Surrogate-model predictions

ML-predicted HSE06 gives Pt migration by the interstitial mechanism in WSe2 [P63/mmc] (bulk 2H, charge +1) a long-range migration barrier of 0.82 eV. ML-estimated HSE06 gives the Y_Si-V_Si pair in charge state +3 in SiC (3C) a migration barrier of 5.88 eV. surrogate HSE06 predicts that a complex of a Pt_Si substitution and a Si interstitial in diamond cubic Si [Fd-3m] (remark: shallow levels aren't counted) has a transition level below conduction band (+1/0) of 0.72 eV. ML-predicted HSE06 predicts that As on the C sublattice directly beside Na occupying one C site in diamond (C) has a complex binding energy, As_C(+1) + Na_C(-1) → As_C–Na_C(0) of 3.98 eV. ML-predicted HSE06 predicts that a nearest-neighbor pair of an extra, interstitial chromium atom and gallium in place of one oxygen atom in ZrSiO4 [I41/amd] has a fixed-charge binding energy for Ga_O(+5) + Cr_i(+2) → Ga_O–Cr_i(+7) of -1.65 eV. surrogate HSE06 gives N on O's site next to interstitial C in α-Al2O3 a neutral complex dissociation energy of 3.09 eV. estimated HSE06 gives a lithium atom at an interstitial site beside oxygen at a strontium site in tetragonal SrTiO3 (remark: shallow levels aren't counted) a +3/+2 charge-state transition energy above the VBM of 1.42 eV. ML-HSE06 gives an interstitial F atom directly beside Ca occupying one In site in bixbyite In2O3 a Fermi-level-dependent binding energy at the host's own trapped hole's level of 0.47 eV. ML-estimated HSE06 gives the 1NN complex of K at a site normally held by B with the V_As defect in zinc-blende BAs a binding energy (positive if they attract) (K_B(0) + v_As(+1) → K_B–v_As(+1)) of 3.23 eV. ML-predicted HSE06 gives carbon substituting for silicon beside substitutional carbon on the silicon sublattice in beta-Si3N4 [P63/m] (remark: shallow levels aren't counted) a charge transition level (-2/-4) below the conduction band minimum of 0.92 eV. ML-predicted HSE06 gives Ag on Sn's site next to Si on Sn's site in α-SnO a binding energy, neutral complex from neutral partners of 0.32 eV. ML-predicted HSE06 gives a gallium antisite on the zinc site paired with an interstitial vanadium atom in IGZO (InGaZnO4) [P2/m] (compositionally ordered alloy) a binding energy (Ga_Zn (q = +1) + vanadium_i (q = 0) → (Ga_Zn–vanadium_i) (q = +1), energy released on pairing) of 0.21 eV. ML-r2SCAN predicts that Te migration by the interstitial mechanism in HfZrO4 [Pc] (ordered ferroelectric, charge +2) has a migration barrier of 1.58 eV. ML-HSE06 predicts that Al at an In site next to B replacing an In atom in zinc-blende InP has a binding energy (attraction positive) for Al_In(0) + B_In(0) → Al_In–B_In(0) of -0.11 eV. ML-r2SCAN predicts that In interstitial carrying total charge +3 in CdTe (zinc-blende) has a migration barrier of 1.05 eV. surrogate HSE06 gives a nearest-neighbor pair of a Fe_i interstitial and an arsenic atom occupying a nitrogen site in wurtzite GaN [P63mc] (remark: shallow levels aren't counted) a thermodynamic +3/+2 level above the valence band of 0.18 eV. ML-predicted r2SCAN predicts that silver migration by the vacancy mechanism in TiN [Fm-3m] (rock-salt, on N's site, paired with a vacancy of N) has a migration enthalpy of 3.52 eV. ML-HSE06 predicts that N on O's site next to P on Hf's site in monoclinic HfO2 (remark: shallow levels aren't counted) has a +3/0 level, VBM-referenced of 1.73 eV. surrogate HSE06 predicts that P on O's site next to a vacancy of O in wurtzite BeO has a binding energy for P_O(0) + v_O(+2) → P_O–v_O(+2) of 1.09 eV. surrogate HSE06 gives the Ba_Zn-Li_Zn pair in zinc-blende ZnSe a binding energy of the 0 complex of 0.26 eV. ML-HSE06 gives an extra, interstitial Be atom beside O in place of one N atom in sinoite (Si2N2O) (remark: shallow levels aren't counted) a ε(-2/-3) − E_V of 6.3 eV. ML-HSE06 gives the Ga_B-Mg_B complex in c-BN (remark: shallow levels aren't counted) a 0/-1 thermodynamic level below the CBM of 4.75 eV. surrogate HSE06 predicts that magnesium on the gallium site paired with a strontium atom occupying a gallium site in zinc-blende GaP (remark: shallow levels aren't counted) has a transition level below conduction band (0/-1) of 1.88 eV. estimated HSE06 predicts that the nearest-neighbour configuration of an interstitial Mn atom and substitutional Na on the Ge site in alpha-quartz GeO2 (remark: shallow levels aren't counted) has a +2/+1 ionization level above the VBM of 0.59 eV.